Estimated by a model fitted to DFT

Crystal, Functional, Remark, Work of separation [J/m²]
film of Li (110) (Im-3m) on LiBr (100) (Fm-3m), ML-estimated r2SCAN+rVV10, this method failed a lab check: work of separation, 0.34